Estimates, from a fitted model

Columns: ML-estimated thermal conductivity [W m⁻¹ K⁻¹]; ML-estimated rigidity modulus [GPa]
EuI$_{3}$ (europium iodide) (No. 148): 1.0 7.9
Im-3 CoN3: 22 78
NaLuW$_{2}$O$_{8}$: 2.8 41.1
SmRu4As12: 3.2 73
NdEuO$_{3}$ (neodymium europium oxide) (No. 62): 3.5 62
MgGeAs$_{2}$: 8 27.4
P-1 Na4P9Te9: 1.1 9.5
Hg$_{3}$Te$_{2}$F$_{2}$: 0.53 12.3
MnNbSb (manganese niobium antimonide): 12 57
Zn$_{3}$Sb$_{2}$Sn$_{3}$As$_{4}$: 2.5 28.4
RbBiTe$_{2}$ (rubidium bismuth telluride): 0.68 15.4
HfP$_{2}$Pt$_{4}$: 6.5 51
Ga$_{5}$AlLa$_{3}$LiO$_{14}$: 2.1 55
cerium iron silicide CeFe4Si12: 7.5 111
NbI$_{3}$ (niobium iodide): 1.2 11.7
Na$_{2}$ZnO$_{2}$ (sodium zinc oxide): 4.5 30.7
Ca$_{0.7}$Sr$_{0.3}$F$_{2}$ (calcium strontium fluoride): 4.0 38.9
ZrSiIr$_{3}$: 6.2 121
SnSi$_{7}$ (tin silicide): 21 54
YbZn2Te2: 1.5 22.7
CeTe$_{13}$ (cerium telluride): 1.6 15.2
Ba$_{0.85}$Sr$_{0.15}$F$_{2}$ (barium strontium fluoride): 3.2 26.3
Cr1 O3 Si1: 4.9 63
AgCr$_{1.06}$Sn$_{0.94}$Se$_{4}$ (silver chromium tin selenide): 0.64 20.3
Ag$_{2}$GeTeO$_{6}$ (No. 146): 2.2 26.4
Tb$_{1.5}$Y$_{0.5}$SO$_{2}$: 6.5 67
BaCo$_{3}$F$_{11}$ (barium cobalt fluoride): 1.9 23.4
K$_{2}$As$_{4}$S$_{7}$: 1.4 9.0
R3 BaGa2SnS6: 0.9 19.8
TiInAgS$_{4}$ (titanium indium silver sulfide): 0.75 22.6
HC$_{0.2}$N$_{0.8}$S: 2.0 5.5
NaCoSb (sodium cobalt antimonide): 6.4 20.3